Approximate values from a learned model for real and hypothetical materials (not calculations)

ML-HSE06 on a learned potential's paths run on tetragonal AgAl3As2Te2 (P-4m2), interstitial Ag (Ag_i) diffusion, ion charge: 1, path: the easiest finished: migration barrier = 0.09 eV
ML-r2SCAN+U on a learned potential's paths run on tetragonal O2P (P42/mnm), migration of the O vacancy, ion charge: -2, path: the easiest finished: migration barrier = 0.92 eV
ML-r2SCAN on a learned potential's paths run on rhombohedral CuO3Ti (R-3), interstitial Cu (Cu_i) diffusion, ion charge: 1, path: the easiest finished: migration barrier = 0.78 eV
ML-r2SCAN on a learned potential's paths run on orthorhombic Al2HgTe4 (Pmn21), interstitial Hg (Hg_i) diffusion, ion charge: 1, path: the easiest finished: migration barrier = 0.50 eV
ML-HSE06 on a learned potential's paths run on orthorhombic Br2Mn (Pnma), migration of the Br vacancy, ion charge: -1, path: the easiest finished: migration barrier = 0.57 eV
ML-r2SCAN on a learned potential's paths run on monoclinic Au2NSSr6 (P21/c), interstitial N (N_i) diffusion, path: the easiest finished: migration barrier = 0.95 eV
ML-r2SCAN+rVV10 on a learned potential's paths run on BeCdGe2Sb4 (I-4), Sb migration by the interstitial mechanism, path: the easiest finished: migration barrier = 0.38 eV
ML-r2SCAN on a learned potential's paths run on cubic Be3CdSe4 (P-43m), migration of the Be vacancy, ion charge: 1, path: the easiest finished: migration barrier = 1.26 eV
ML-HSE06 on a learned potential's paths run on LiCu2SbS4 (I-42m), Li migration by the interstitial mechanism, charge: 2, path: the easiest finished: migration barrier = 0.34 eV
ML-r2SCAN on a learned potential's paths run on trigonal Al2CaSn2 (P-3m1), interstitial Al (Al_i) diffusion, path: the easiest finished: migration barrier = 0.59 eV
ML-r2SCAN on a learned potential's paths run on tetragonal InZn2 (I41/amd), interstitial Zn (Zn_i) diffusion, path: the easiest finished: migration barrier = 0.01 eV
ML-HSE06 on a learned potential's paths run on monoclinic C16H17BrO4 (P21), migration of the C vacancy, ion charge: 2, path: the easiest finished: migration barrier = 0.93 eV
ML-r2SCAN+U on a learned potential's paths run on monoclinic La3O9TaV2 (P21/c), migration of the vanadium vacancy, ion charge: 3, path: the easiest finished: migration barrier = 2.27 eV
ML-HSE06 on a learned potential's paths run on Sm12CrMoO24 (Cm), Sm migration by the interstitial mechanism, charge: 2, path: the easiest finished: migration barrier = 1.12 eV
ML-r2SCAN on a learned potential's paths run on cubic Au2CaTm (Fm-3m), migration of the Ca vacancy, path: the easiest finished: migration barrier = 0.82 eV
ML-r2SCAN+rVV10 on a learned potential's paths run on monoclinic Cu6Hg3Mn8Se16Si5 (P21/m), migration of the Cu vacancy, ion charge: 1, path: the easiest finished: migration barrier = 0.67 eV
ML-r2SCAN on a learned potential's paths run on orthorhombic GeLaPt3 (Cmcm), migration of the La vacancy, path: the easiest finished: migration barrier = 2.44 eV
ML-r2SCAN on a learned potential's paths run on rhombohedral Mo3N2 (R-3m), interstitial N (N_i) diffusion, path: the easiest finished: migration barrier = 2.46 eV
ML-HSE06 on a learned potential's paths run on rhombohedral AsKP2Zn4 (R-3m), migration of the As vacancy, ion charge: 3, path: the easiest finished: migration barrier = 1.18 eV
ML-HSE06 on a learned potential's paths run on rhombohedral CdSe5Zn4 (R3m), interstitial Zn (Zn_i) diffusion, ion charge: 2, path: the easiest finished: migration barrier = 0.72 eV
ML-r2SCAN on a learned potential's paths run on cubic Al10Mn (Fd-3m), interstitial Mn (Mn_i) diffusion, path: the easiest finished: migration barrier = 0.92 eV
ML-r2SCAN+U on a learned potential's paths run on orthorhombic Ba3Ni2O8Sr3 (Pnna), interstitial O (O_i) diffusion, ion charge: -2, path: the easiest finished: migration barrier = 1.16 eV
ML-r2SCAN on a learned potential's paths run on hexagonal Nb3SbTe3 (P63/m), migration of the Te vacancy, path: the easiest finished: migration barrier = 1.91 eV
ML-r2SCAN on a learned potential's paths run on La3IO6 (R-3), O migration by the vacancy mechanism, charge: -2, path: the easiest finished: migration barrier = 0.84 eV
ML-r2SCAN on a learned potential's paths run on tetragonal Bi2CaPd5 (I4/mmm), migration of the Ca vacancy, path: the easiest finished: migration barrier = 1.55 eV
ML-r2SCAN+U on a learned potential's paths run on Ba4Zr3O10 (Cmce), O migration by the vacancy mechanism, charge: -2, path: the easiest finished: migration barrier = 0.62 eV
ML-r2SCAN on a learned potential's paths run on hexagonal K4O7P2 (P63/mmc), migration of the O vacancy, ion charge: -2, path: the easiest finished: migration barrier = 0.59 eV
ML-r2SCAN on a learned potential's paths run on monoclinic BiInO6Sn4Zn6 (Cm), migration of the O vacancy, path: the easiest finished: migration barrier = 1.10 eV
ML-r2SCAN on a learned potential's paths run on orthorhombic CsLiO10Te3 (Pnma), interstitial Li (Li_i) diffusion, ion charge: 1, path: the easiest finished: migration barrier = 0.61 eV
ML-r2SCAN+rVV10 on a learned potential's paths run on triclinic CsH2S3 (P1), interstitial S (S_i) diffusion, path: the easiest finished: migration barrier = 0.52 eV
ML-r2SCAN on a learned potential's paths run on rhombohedral Ag3Cu3In4Zr3 (R-3m), interstitial Cu (Cu_i) diffusion, path: the easiest finished: migration barrier = 0.43 eV
ML-r2SCAN on a learned potential's paths run on LaAg2Ni9 (R-3m), Ni migration by the vacancy mechanism, path: the easiest finished: migration barrier = 1.13 eV